Machine-learning estimates, not calculations

| crystal | functional | interface separation energy [J/m^2] |
|---|---|---|
| fcc Pt(100)/tetragonal TiAl3(101) stack | ML-predicted r2SCAN+rVV10 | 5.25 |
| rhombohedral Ga7Te10(01-12)/cubic K2SnCl6(110) stack | ML-predicted r2SCAN+rVV10 | 0.31 |